Estimated by a model fitted to DFT

- CuAlSe2 (110)/SrMoO4 (112) junction: ML-predicted r²SCAN+rVV10 W_sep 0.61 J/m2